Estimates, from a fitted model

Mg1.9Ca0.1Si: ML-estimated direct energy gap = 1.88 electron volts
Subject: SrCu3Ti3.6Ge0.4O12 ML-estimated direct gap
Hi, the value is 1.8 eV.